Predictions of a model fitted to DFT for possibly hypothetical materials (not simulated directly):

* Ca3La(CN2)2F5 in Cm, Ca migration by the vacancy mechanism, charge: 2, path: the easiest: ML-r²SCAN on a learned potential's paths diffusion barrier 0.92 eV